Learned estimates of DFT results for real and hypothetical materials.

YSn2Ge [Cmcm] by ML-r2SCAN -> compression modulus 65 GPa
ZnTlAs [R3m] by ML-r2SCAN+rVV10 -> compression modulus 40.0 GPa
Ra2CaMg3Te6 [P21/c] by ML-r2SCAN+rVV10 -> compression modulus 32.5 GPa
LuMoO4F [P21/c] by ML-r2SCAN -> compression modulus 98 GPa
MgCr2H [C2] by ML-r2SCAN -> compression modulus 69 GPa
RaZnP2Se6 [P21] by ML-PBEsol -> compression modulus 21.0 GPa
K7W3O13 [P1] by ML-r2SCAN+U -> compression modulus 26.0 GPa
ScY5Nb6 [Immm] by ML-r2SCAN -> compression modulus 73 GPa